ML estimates for materials that may not exist:

With ML-r2SCAN meta-GGA, we obtain for Ba3PN (Pnma) a highest phonon frequency of 378 cm-1.
Calculations on MnAg2Te2 (F-43m) with ML-r2SCAN meta-GGA yield a highest phonon frequency of 186 cm-1.
With ML-r2SCAN meta-GGA, we obtain for MgCa2O3 (P63/mcm) a highest phonon frequency of 638 cm-1.
With ML-r2SCAN meta-GGA, we obtain for Sn6Cs2O9 (P21/c) a highest phonon frequency of 711 cm-1.
Calculations on Pb3Sn3YLa (Pm-3m) with ML-r2SCAN meta-GGA yield a highest phonon frequency of 137 cm-1.
Calculations on Sr4Ba2Si3 (P-1) with ML-r2SCAN meta-GGA yield a highest phonon frequency of 252 cm-1.
Calculations on indium antimonate (InSbO4) (Cmmm) with ML-r²SCAN+U yield a highest phonon frequency of 787 cm-1.
Calculations on NiGe(BO3)2 (R-3) with ML-r²SCAN+U yield a highest phonon frequency of 1415 cm-1.